Al7GaSb8 in F-43m, no. 216 was studied in ML-r2SCAN+rVV10, where its G equals 32.1 GPa. Within ML-r2SCAN+U, K3Co3MnO8 in R-3m, no. 166 is found to have a G of 70 GPa.